ML estimates for real and hypothetical materials

According to ML-r2SCAN+rVV10, Ce (111)/C-terminated MoC (0001) (remark: this method failed a lab check) has a work of separation W_sep of 5.78 J m-2.

At the ML-r2SCAN+rVV10 level, trigonal MgBr2 (0001) on an orthorhombic NiB (010) substrate (remark: this method failed a lab check) shows a work of separation W_sep of 0.33 J m-2.

According to ML-r²SCAN, tetragonal BeGa2O4 in I-42d (temperature: 300) has an isotopically pure average lattice thermal conductivity at room temperature (r2SCAN, BTE) of 25.1 W/(m K).

At the ML-r2SCAN+rVV10 with HSE06 band edges level, the Ru (11-20)/1L-antimonene junction (remark: this method failed a lab check) shows an n-type SBH of 1.01 eV.

According to ML-r²SCAN, amorphous Ag59Al41 oxynitride with 50% N (remark: a learned potential made the glass) has an εs of 14.6.

According to ML-r2SCAN+rVV10 with HSE06 band edges, Re (0001)/MgAl2O4 (001) has an n-type SBH of 3.29 eV.

According to ML-r2SCAN with HSE06 band edges, a Pd/Si (110) Schottky contact (remark: this method failed a lab check) has an n-type SBH of 0.58 eV.

At the ML-r2SCAN+rVV10 level, hexagonal NbSe2 (0001) on a tetragonal AuBr (001) substrate (remark: this method failed a lab check) shows a work of separation W_sep of 0.22 J m-2.

According to ML-r2SCAN+rVV10, the orthorhombic ZnCd2S3(010) surface in Cmc21 (from the bulk band edges) has an ionisation energy of 6.30 eV.

According to ML-HSE06, Bi8CSe4S3 in R-3m has a predicted band-gap energy of 0.00 eV.

At the ML-r²SCAN level, crystalline NbAlN2 on amorphous HfO2 with 2 O/nm² between them (remark: a learned potential made the glass; this method failed a lab check) shows an effective workfunction Φ_eff of 3.79 eV.

According to ML-r²SCAN, the Pd host with Au solute at T = 550 K has a Gibbs free energy of grain boundary segregation of -0.16 eV.

At the ML-r²SCAN level, paired Pt-on-N and N-on-Pt antisites in orthorhombic Ca3N4Pt4 in Immm (charge: 0) shows an antisite pair formation energy (nearby sites) of 2.08 eV.

At the ML-r²SCAN level, monoclinic TlMn2Se4 in P2/m shows a B0 of 30.2 GPa.

At the ML-r²SCAN level, the tetragonal Ba2Zn4SiSn2B(100) surface in I4mm shows a surface formation energy of 0.70 J m-2.

According to ML-r²SCAN, Na2CdSnO4 in P2/m has a B0 of 104 GPa.

According to ML-r²SCAN, monoclinic Mg15Mn2Sb7 in C2 has a formation energy of -0.31 eV per atom.

According to ML-r2SCAN+rVV10 with HSE06 band edges, Pt3Sn(111) on TeO2(100) (paratellurite structure) has an n-type SBH of 2.10 eV.

At the ML-HSE06 level, interstitial H in LiCuO in I4/mmm (remark: further charges may be stable) shows a (0/-) level relative to the valence band maximum of 1.50 eV.

At the ML-r²SCAN level, P0.74Mg0.26OxNy glass (N/(N+O) = 0.21) (remark: a learned potential made the glass) shows an εs of 5.98.

At the ML-r²SCAN level, monoclinic Sr2Sc2O5 in C2/m shows a low-frequency dielectric constant of 13.7.

According to ML-r2SCAN+rVV10 with HSE06 band edges, hexagonal ZnO (11-20) on top of tetragonal CuGaS2 (110) has a valence band offset Ev(ZnO) − Ev(CuGaS2) of -1.51 eV.

At the ML-r2SCAN+rVV10 level, Sc2O3-TeO2 glass (38.9 mol% Sc2O3, balance TeO2) (remark: a learned potential made the glass) shows an E of 74 GPa.

At the ML-r2SCAN+rVV10 with HSE06 band edges level, monoclinic As2Se3 (010) covered by cubic LaRh2 (100), coincidence cell 2 (remark: this method failed a lab check) shows an n-type SBH of 1.10 eV.

According to ML-r²SCAN, monoclinic AcBi3Au12F48 in C2/m has a B0 of 29.3 GPa.

At the ML model of the study of a defect (r2SCAN, against HSE06's band edges, with one trapped carrier's self-interaction removed) level, a K interstitial (K_i) in orthorhombic Ba4Ti3O10 in Fmm2 (remark: further charges may be stable) shows an energy of formation of the defect with the Fermi energy at the gap centre, in the growth limit that favours it of 2.84 eV.

At the ML-r2SCAN, without spin-orbit coupling, over all directions level, triclinic Sr3Y2O6 in P-1 shows an effective mass of electrons of 0.61 m_0.

At the ML-r²SCAN level, NiMo4S8 in P63mc shows an electronic part of the relative permittivity at the r²SCAN level of 15.6.

At the ML-r2SCAN+rVV10 level, a dilute solid solution of zinc in hexagonal carbon in P63/mmc shows an enthalpy of dissolution of the solute from its elemental form of 6.96 eV.

At the ML-r²SCAN level, Li2GaBO4 in I-4 shows an electronic part of the relative permittivity at the r²SCAN level of 2.98.

At the ML-r2SCAN+D3 level, S33Sb18Si35Te14 glass (remark: a learned potential made the glass) shows a predicted band gap Eg excluding band-tail states of 1.57 eV.

At the ML-r²SCAN level, Y2O3-Al2O3-ZrO2 glass (35.7 mol% Al2O3 and 26.1 mol% ZrO2, balance Y2O3) (remark: a learned potential made the glass) shows an εs of 15.5.